Properties predicted by machine learning for possibly hypothetical materials

| crystal | symmetry | system | functional | remark | result |
|---|---|---|---|---|---|
| Li₄Ga₃Si₃O₁₂Cl | No. 218 | - | ML-DFT-r2SCAN | - | energy of formation -2.56 eV per atom |
| gamma-Ca₂GeO₄ | - | - | ML-r2SCAN, quasi-harmonic to first order | - | mean linear thermal expansion at 300 K by r2SCAN 8.5 10⁻⁶/K |
| LaOs2 on InAs(001) | - | - | ML-DFT-r2SCAN | - | interface energy -1.14 J/m² |
| AgTe₃ | No. 229 | silver–tellurium anti-site defect pair, charge: 0 | ML-r2SCAN+rVV10 | - | energy to exchange two nearby atoms 0.78 eV |
| Ag–Si–Sb–Se glass (4 at.% Ag, 6 at.% Si, 16 at.% Sb and 74 at.% Se) | - | - | ML-r2SCAN with HSE06's shift | a learned potential made the glass; this method failed a lab check | predicted Tauc gap 1.20 eV |
| Pb2CdUS6 | R3 | (10-11) surface | ML-r2SCAN+rVV10 | - | surface energy 0.46 J/m² |
| Mn₃Sb₄WO₁₆ | No. 13 | - | ML-r2SCAN+U | without LO-TO splitting | top optical phonon 811 cm⁻¹ |
| tetragonal Bi₂OS₂(001) deposited on cubic CsPbCl₃(100) | - | - | ML-r2SCAN+rVV10 with HSE06 band edges | - | valence offset (film less substrate) -0.55 eV |
| Cu₂Co₉Ni | No. 123 | - | ML-DFT-r2SCAN | - | energy of formation 0.08 eV per atom |
| orthorhombic BaCl₂(100) deposited on ε-GaSe(0001) | - | - | ML-r2SCAN+rVV10 with HSE06 band edges | - | valence offset (film less substrate) -2.73 eV |
| ScAu on AlGaN2(10-10) | - | - | ML-r2SCAN with HSE06 band edges | this method failed a lab check | electron barrier 1.52 eV |
| U₂TiCa₂ | No. 139 | - | ML-DFT-r2SCAN | - | predicted band gap 0.00 eV |